Estimated by a model fitted to DFT

formula & theory & remark & work of separation per unit area [J/m2] \\
\hline
TlSbTe$_{2}$(01-12) [R-3m]/GaAs(111)A [F-43m] junction & ML-r2SCAN+rVV10 & - & 0.73 \\
Ta$_{2}$AlC(0001) [P6$_{3}$/mmc]/Ti$_{2}$O(01-11) [P-3m1] junction & ML-r2SCAN+rVV10 & - & 4.34 \\
P63/mmc Co(10-11) on Im-3m Nb(111) & ML-r2SCAN+rVV10 & - & 4.32 \\
Nb$_{6}$C$_{5}$(110) [C2/m]/NaN$_{3}$(01-12) [R-3m] junction & ML-r2SCAN+rVV10 & this method failed a lab check: work of separation & 1.13 \\